Values estimated by a neural network (not simulated directly):

ML-r2SCAN meta-GGA gives TlCr10GaSe16 (Pm-3m) a P-wave velocity VP of 4.28 km s⁻¹.
ML-r2SCAN meta-GGA gives intermetallic Zn18IrPt2W6 (No. 156) a P-wave velocity VP of 4.72 km s⁻¹.
ML-r2SCAN meta-GGA gives TiVFe2Hf2Al2 (P-4m2) a P-wave velocity VP of 5.34 km s⁻¹.
ML-r2SCAN meta-GGA gives the niobium gallium boride Nb3GaB4 (No. 47) a P-wave velocity VP of 7.34 km s⁻¹.
ML-r2SCAN meta-GGA predicts that the lanthanum nickel ruthenium germanide LaNiRuGe2 (No. 119) has a P-wave velocity VP of 4.99 km s⁻¹.
ML-r²SCAN+rVV10 predicts that Ca6La5Sc3BiTe3Se12 (P-43m) has a P-wave velocity VP of 4.31 km s⁻¹.
ML-r2SCAN meta-GGA gives intermetallic Mg3ScPt4 (No. 123) a P-wave velocity VP of 4.22 km s⁻¹.
ML-r2SCAN meta-GGA gives intermetallic NiPd4Ag (No. 12) a P-wave velocity VP of 4.58 km s⁻¹.
ML-r2SCAN meta-GGA gives LaNi4Au (P-6m2) a P-wave velocity VP of 4.58 km s⁻¹.
ML-r²SCAN+rVV10 predicts that Al2TeS2 (No. 9) has a P-wave velocity VP of 4.55 km s⁻¹.
ML-r2SCAN meta-GGA predicts that intermetallic NbVNiPt (No. 47) has a P-wave velocity VP of 5.48 km s⁻¹.
ML-r2SCAN meta-GGA gives intermetallic YPd (No. 221) a P-wave velocity VP of 4.32 km s⁻¹.
ML-r²SCAN+U gives BaMg3(CO3)4 (No. 2) a P-wave velocity VP of 6.52 km s⁻¹.
ML-r2SCAN meta-GGA predicts that Al2FeSO5 (No. 2) has a P-wave velocity VP of 7.73 km s⁻¹.
ML-r2SCAN meta-GGA gives intermetallic Ir2VGa (No. 225) a P-wave velocity VP of 5.03 km s⁻¹.
ML-r2SCAN meta-GGA predicts that Mn2Ta2O6(O2) (No. 2) has a P-wave velocity VP of 6.17 km s⁻¹.
ML-r²SCAN+U predicts that Mo(NbO)2(PO4)2 (P21/c) has a P-wave velocity VP of 6.38 km s⁻¹.
ML-r2SCAN meta-GGA predicts that Ca2ScGePbS6 (No. 2) has a P-wave velocity VP of 4.65 km s⁻¹.
ML-r2SCAN meta-GGA predicts that the yttrium zinc nitride Y2ZnN (No. 63) has a P-wave velocity VP of 5.31 km s⁻¹.
ML-r2SCAN meta-GGA predicts that GaSi2Ge7Pd8 (P4/mmm) has a P-wave velocity VP of 4.68 km s⁻¹.
ML-r2SCAN meta-GGA gives Y4As3Se (No. 189) a P-wave velocity VP of 5.30 km s⁻¹.
ML-r2SCAN meta-GGA predicts that TiMn7Al2Ni8Ir6 (No. 123) has a P-wave velocity VP of 5.44 km s⁻¹.
ML-r²SCAN+U predicts that Hg2Mn2SeF6 (Fd-3m) has a P-wave velocity VP of 4.11 km s⁻¹.
ML-r2SCAN meta-GGA gives intermetallic CuAgAl (No. 107) a P-wave velocity VP of 4.76 km s⁻¹.